Surrogate-model predictions.

ML-r²SCAN run on amorphous In59Si25Ga16 oxide (remark: a learned potential made the glass) finished: static dielectric constant = 12.0